# Machine-learning estimates (not first-principles results)

Zn6GeAu [P-42m, #111]; ML-DFT-r2SCAN; C_abs/V of a small sphere in water (400–700 nm): 9 μm²/μm³
La-Dy-Zn-Ga compound LaDyZn2Ga2 [P3m1, #156]; ML-DFT-r2SCAN; C_abs/V of a small sphere in water (400–700 nm): 16 μm²/μm³
yttrium hafnium titanium nitride (Y3HfTi6N9) [Immm, #71]; ML-DFT-r2SCAN; C_abs/V of a small sphere in water (400–700 nm): 38 μm²/μm³
Ag2PdU8 [C2/m]; ML-DFT-r2SCAN; C_abs/V of a small sphere in water (400–700 nm): 11 μm²/μm³